Approximate values from a learned model for real and hypothetical materials.

We ran ML-r2SCAN+rVV10 with HSE06 band edges on hexagonal Si3N4 (10-10) with an orthorhombic Ir2Si (001) overlayer (remark: this method failed a lab check) and found that its Schottky barrier to the conduction band is 3.92 eV. When hexagonal CdS (10-10) with an orthorhombic HfSi (001) overlayer is calculated with ML-r2SCAN+rVV10 with HSE06 band edges (remark: this method failed a lab check), the Schottky barrier to the conduction band is 0.22 eV.